| crystal | method | remark | unrelaxed work of separation [J/m²] |
|---|---|---|---|
| film of AuMo on a-HfSiO$_4$ | ML-DFT-r2SCAN | a learned potential made the glass | 0.5 |